amorphous As32S33Te35; ML-r²SCAN with HSE06's shift (remark: a learned potential made the glass; this method failed a lab check); predicted Tauc bandgap E<sub>g</sub> 0.99 eV
PbMoO<sub>3</sub> in P2/c, No. 13; ML-DFT-HSE06; predicted bandgap energy 0.63 eV